Task: estimate the ML-r²SCAN result for CoZnTe$_{2}$ (P-3m1).
Answer: bulk modulus 64 GPa

Q: What does ML-PBEsol give for ScTi2N3 (P-3m1)?
A: The room-temperature resistivity is 19.5 μΩ-cm.

Q: What does ML-r²SCAN+rVV10 give for Cs$_{3}$KAg$_{2}$As$_{2}$ (Pm)?
A: The average electron effective mass is 0.41 mₑ.

Q: What does ML-r²SCAN+rVV10 give for a-Si$_{0.5}$La$_{0.28}$Ca$_{0.22}$O$_{x}$ (remark: a learned potential made the glass)?
A: The Young's modulus E is 75 GPa.

Q: What does ML-r²SCAN give for the (10-1) surface of Mo2Al8Si (C2/m)?
A: The work function φ is 4.22 eV.

Q: What does ML-r²SCAN+rVV10 give for RbDy$_{2}$AgSe$_{4}$ (Cmcm) (remark: without LO-TO splitting)?
A: The top zone-centre optical mode is 202 cm⁻¹.

Task: estimate the ML-r²SCAN+rVV10 result for CsCu$_{2}$BrF$_{2}$ (P2$_{1}$/m).
Answer: average electron effective mass 0.55 mₑ

Q: What does ML-r²SCAN give for Y2Mg2Zn4Ag6Sn (P63/mmc)?
A: The plasma energy is 4.34 eV.